Surrogate-model predictions

Fm3̄m Au(100)/P6₃/mmc Hf₃Al₃C₅(0001) interface | ML-r2SCAN+rVV10 | W_sep: 3.4 J m-2
Pca2₁ HfO₂(100)/I4/mmm SrO₂(001) interface | ML-r2SCAN+rVV10 | W_sep: 1.2 J m-2
I4₁md NbP(103)/P6/mmm LaCu₂(0001) interface | ML-r2SCAN+rVV10 | W_sep: 2.6 J m-2
C2/c Nb₂O₅(100)/F4̄3m ZnSe(110) interface | ML-r2SCAN+rVV10 | W_sep: 0.5 J m-2